# Values estimated by a neural network for real and hypothetical materials (not first-principles results)

According to ML-r2SCAN, a MoSi2/CdSe(000-1) Schottky junction has an interfacial energy γ of 1.83 J m⁻².

At the ML-r2SCAN level, a Ti3SiC2/AlGaN2(0001) Schottky junction shows an interfacial energy γ of -1.62 J m⁻².